ML estimates for materials that may not exist.

Compound; Theory; Remark; Mass density (ρ) [g/cc]
a-Ge0.08As0.52Se0.4; ML-r²SCAN+rVV10; a learned potential made the glass; 4.48
a-Hf0.62Ta0.29Nb0.09O2.19; ML-r²SCAN+rVV10; a learned potential made the glass; 8.48
a-P0.42Hf0.34B0.24O2.09; ML-r²SCAN+rVV10; a learned potential made the glass; 4.39
a-(ZnO)0.811(In2O3)0.143(SiO2)0.046; ML-r²SCAN+rVV10; a learned potential made the glass; 5.83
a-SiTeOxNy (Si:Te = 79:21, O:N = 20:80); ML-r²SCAN+rVV10; a learned potential made the glass; 3.68
a-Zn0.35Al0.32Sn0.27Ga0.06O1.46; ML-r²SCAN+rVV10; a learned potential made the glass; 5.20
amorphous La51Se49 oxide; ML-r²SCAN+rVV10; a learned potential made the glass; 5.25
a-AlHfOxNy (Al:Hf = 81:19, O:N = 89:11); ML-r²SCAN+rVV10; a learned potential made the glass; 4.75
a-Hf0.82Te0.18O2; ML-r²SCAN+rVV10; a learned potential made the glass; 8.53
amorphous ZTO (Zn:Sn = 85:15); ML-r²SCAN+rVV10; a learned potential made the glass; 5.83
a-Sn0.49Ge0.27Se0.24; ML-r²SCAN+rVV10; a learned potential made the glass; 5.62
a-W0.4Si0.38As0.22; ML-r²SCAN+rVV10; a learned potential made the glass; 10.32
a-Nb0.37Zr0.31Hf0.19Y0.13O2.12; ML-r²SCAN+rVV10; a learned potential made the glass; 5.86
amorphous Ba86Si14 oxide; ML-r²SCAN+rVV10; a learned potential made the glass; 5.33
a-Pb0.79B0.15Ti0.06O1.135; ML-r²SCAN+rVV10; a learned potential made the glass; 7.50
amorphous Al51B24Hf15Mg10 oxide; ML-r²SCAN+rVV10; a learned potential made the glass; 4.17